ML-DFT (r2SCAN) predicts that monoclinic Ti2PtPd8 (space group C2/m) has a Drude plasma frequency of 3.03 eV.
ML-DFT (r2SCAN) gives trigonal Y2GeAs2 (space group P3m1) a Drude plasma frequency of 2.05 eV.
ML-r2SCAN+rVV10 predicts that orthorhombic GaYMg2S5 (space group Cmc21) has a CBM effective mass of 0.47 m_e.
ML-r2SCAN with HSE06 band edges predicts that interstitial H in tetragonal magnesium silicon arsenide (space group I-42d) (in the growth that favours it most) (remark: further charges may be stable) has a defect formation enthalpy with the Fermi energy at midgap of 1.68 eV.
ML-r2SCAN+U and HSE06 gives triclinic FeCo9O20 (space group P-1) a static dielectric constant ε0 of 12.6.
ML-r2SCAN+rVV10 with HSE06 band edges gives a Mo3Si (100)/cubic CdS (111)A stack (remark: this method failed a lab check) a Schottky barrier to the conduction band of 0.27 eV.
ML-r2SCAN+rVV10 predicts that a-Al0.49H0.51 (density 1.873 g/cm³) (remark: a learned potential made the glass) has a formation energy of -0.08 eV/atom.
ML-DFT (r2SCAN) predicts that a (001)-oriented surface of orthorhombic Th3AsN3 (space group Cmce) has a VBM depth below vacuum of 3.97 eV.
ML-DFT (r2SCAN) gives tetragonal Ru2Sn6Ti2Sc2Ca (space group P4mm) a ΔHf of -0.51 eV/atom.
ML-DFT (r2SCAN) gives a-Ga0.32Sb0.04Te0.38Se0.26 (remark: a learned potential made the glass) a static dielectric constant of 17.2.
ML-r2SCAN with HSE06 band edges gives N on O's site in Y3InO6 (space group Cmc21) (remark: further charges may be stable) a transition level ε(0/1−) measured from the VBM of 1.94 eV.
ML-r2SCAN+rVV10 gives a (101)-oriented surface of orthorhombic ordered BaTe0.5S0.5 (space group Pmmn) a VBM depth below vacuum of 4.50 eV.
ML-r2SCAN+rVV10 predicts that a (021)-oriented surface of monoclinic SnSbInS4 (space group P21) (from the bulk band edges) has a VBM depth below vacuum of 5.47 eV.
ML-r2SCAN+rVV10 gives monolayer antimonene on PtTe a work of adhesion W_adh for rigid separation of 0.39 J m⁻².
ML-DFT (r2SCAN) predicts that orthorhombic WPd18Zn15V2 (space group Cmmm) has an average linear thermal expansion coefficient at room temperature of 13.4 ppm/K.
ML-DFT (r2SCAN) predicts that triclinic ordered SiPdSe0.125S0.875 (space group P1) has a CBM effective mass of 0.43 m_e.
ML-DFT-PBEsol gives MgPd6Ga (space group Cmmm) a shear modulus of 47.6 GPa.
ML-DFT (r2SCAN) predicts that a (0001)-oriented surface of hexagonal U20Si16C3 (space group P6/mmm) has a γ_surf of 1.58 J m⁻².
ML-r2SCAN+rVV10 with HSE06 band edges gives an Ir (100)/SrTiN2 (001) stack (remark: this method failed a lab check) a Schottky barrier to the conduction band of 0.41 eV.
ML-hybrid DFT (HSE06) gives cubic SiRu4As12 (space group Im-3) a predicted energy gap of 0.00 eV.
ML-r2SCAN and PBEsol+U predicts that monoclinic AgKCsAsSe2O2 (space group P2/c) has a static dielectric constant ε0 of 8.2.
ML-HSE06 with spin–orbit coupling gives the interface of Al0.1875In0.8125As with In0.1875Al0.8125As0.375Sb0.625, pseudomorphic on In0.75Al0.25As(001) (remark: this method failed a lab check) a VBO (In0.8125Al0.1875As − In0.1875Al0.8125As0.375Sb0.625) of -0.26 eV.
ML-DFT (r2SCAN) gives trigonal MoBi6Cu8O22 (space group P3) a ΔHf of -1.06 eV/atom.
ML-r2SCAN+rVV10 with HSE06 band edges predicts that Pb (001) deposited on BaF2 (110) has a Schottky barrier to the conduction band of 4.00 eV.